In place of calculations or measurements, all entries below give a machine-learned model's estimate of what the named method would yield. Some random noise has been added.

In this work, the total neutral-cluster binding energy for the SiIn3V cluster in Ge (Fd-3m) at the surrogate HSE06 level is 3.08 eV.
Turning to the Mg2V complex in silicon after capturing one S atom in an interstitial position (remark: all defects neutral), the surrogate HSE06 interstitial trapping energy amounts to 4.03 eV.
For the Y-on-Si substitution paired with the Mg_Si substitutional defect at nearest-neighbour distance in silicon, surrogate HSE06 gives the neutral-state binding energy as 2.42 eV.
When SiGe, ordered as zinc blende (the real alloy is random) containing Cr at a site normally held by Si and substitutional vanadium on the Ge site as nearest neighbours is treated with surrogate HSE06, the association energy (energy released on pairing, with all species neutral) is 2.72 eV.
